Compound & Symmetry & System & Theory & Remark & Result \\
\hline
C₈H₁₇NO₈ & P1̄ & carbon–hydrogen anti-site defect pair, charge: 0 & ML-r2SCAN & - & formation energy of a pair of neighbouring anti-site defects 1.0 eV \\
amorphous Nb34H66 at 1.738 g/cm³ & - & - & ML-r2SCAN+rVV10 & a learned potential made the glass & modulus of elasticity in tension 109 GPa \\
BaAu₃GaS₄ & P2₁2₁2₁ & P on the S site (P_S) & ML-r2SCAN+rVV10 with HSE06 band edges & further charges may be stable & (0/−) thermodynamic transition level above the valence band edge 0.7 eV \\
amorphous Te20As6Se74 & - & - & ML-r2SCAN+D3 & a learned potential made the glass & predicted bandgap without tail states 1.3 eV \\
La₃Sc₈Co₄Rh₃ & Cmmm & - & ML-r2SCAN & - & formation energy from the elements -0.4 eV/atom \\
amorphous SiO₂–P₂O₅–Al₂O₃ (89.5 mol% SiO₂, 6.1 mol% P₂O₅, 4.4 mol% Al₂O₃) & - & - & ML-r2SCAN+rVV10 & a learned potential made the glass & modulus of elasticity in tension 66 GPa \\
MoRu & Pmma & molybdenum–ruthenium anti-site defect pair, charge: 0 & ML-r2SCAN & - & formation energy of a pair of neighbouring anti-site defects 0.2 eV \\
Pd₅Nb₄Rh & P4/mmm & - & ML-r2SCAN & - & formation energy from the elements -0.3 eV/atom \\
amorphous Sc42Y35Si23 oxynitride with 40% N & - & - & ML-HSE06 & a learned potential made the glass & predicted bandgap energy with band tails included 3.8 eV \\
Al₂Sn(BO₃)₂F₂ & I4₁/amd & N on the O site (N_O) & ML-r2SCAN with HSE06 band edges & further charges may be stable & (0/−) thermodynamic transition level above the valence band edge 2.1 eV \\
Fe (110)/SrO (110) (rock salt type) stack & - & - & ML-r2SCAN+rVV10 with HSE06 band edges & - & n-type Schottky barrier height 1.2 eV \\
BiAlCrO₆ & P4₂nm & - & ML-HSE06 & - & ion-clamped dielectric constant 5.7 \\
AgAuGa2O4 & I-4 & (100) surface & ML-r2SCAN+rVV10 & - & γ_surf 1.0 J/m^2 \\
MnRh₂Mg & P4/n & - & ML-r2SCAN & - & formation energy from the elements -0.5 eV/atom \\
Y₇TiIr₁₆O₄₈ & P31m & (0001) slab & ML-r2SCAN & - & γ_surf 1.0 J/m^2 \\
Y₆MnGe₂S₁₄ & P3 & manganese–yttrium anti-site defect pair, charge: 0 & ML-r2SCAN+rVV10 & - & formation energy of a pair of neighbouring anti-site defects 1.5 eV \\
Nb & Im-3m & dilute Sc solute & ML-r2SCAN & - & solution energy E_sol (elemental solute reference) 0.6 eV \\
La₂SiO₅ (100) (P2₁/c)/4H SiC (101̄0) heterointerface & - & - & ML-r2SCAN+rVV10 with HSE06 band edges & - & valence-band offset (La₂SiO₅ minus SiC) -2.3 eV \\
RbKCuP & P21/c & - & ML-r2SCAN+rVV10 & - & electron effective mass 0.4 m_e \\
Ag₂CdGeSe₂S₂ & Fmm2 & - & ML-r2SCAN & - & shear modulus of elasticity 15 GPa \\
Al₂Zn₆As₃P₃ & C2/m & - & ML-HSE06 & - & predicted band gap E_g 1.0 eV \\
YZnRh4 & Pmmn & (001) surface & ML-r2SCAN & - & γ_surf 1.8 J/m^2 \\
LaIrPt & Imma & neutral Pt vacancy, Pt-rich & ML-r2SCAN & - & energy of formation 2.6 eV \\
Nb3Si(PO4)6 & R3 & - & ML-HSE06 & - & ion-clamped dielectric constant 3.3 \\
Ca₆YTe₈ & Fm3̄m & - & ML-r2SCAN+rVV10 & - & K_0 36 GPa \\
amorphous Si₀.₈₃Y₀.₁₇O₁.₀₂N₀.₆ & - & - & ML-r2SCAN with HSE06's shift & a learned potential made the glass; this method failed a lab check & predicted Tauc gap 5.0 eV \\
MgSb₂O₆ (101) (P4₂/mnm) covered by Li (110) (Im3̄m) & - & - & ML-r2SCAN+rVV10 & this method failed a lab check & separation work 3.9 J/m^2 \\
CrN (100) (Fm3̄m) covered by KBr (100) (Fm3̄m) & - & - & ML-r2SCAN+rVV10 & this method failed a lab check & separation work 0.4 J/m^2 \\
amorphous TiO₂–TeO₂–GeO₂ (37 mol% TiO₂, 32 mol% TeO₂, 31 mol% GeO₂) & - & - & ML-r2SCAN & a learned potential made the glass & dielectric constant κ (static) 16 \\
Ni (111)/Li₂O (111) (antifluorite type) stack & - & - & ML-r2SCAN+rVV10 with HSE06 band edges & - & n-type Schottky barrier height 5.0 eV \\
BaCa₂As₂O₈ & R3̄ & (0001) slab, from the bulk band edges & ML-r2SCAN & - & ionisation energy 5.5 eV \\
CaSi9SnN14 & Pna21 & - & ML-r2SCAN+rVV10 & - & predicted band gap E_g 3.7 eV \\